monoclinic MnAlGaH₆F₃ (C2) (at 300 K) was studied in ML-r2SCAN+U, where its 100 × κC/(κP + κC) equals 19.7.

Ba2GaTaO6 (Fm-3m) was studied in ML-r2SCAN, where its n equals 2.13.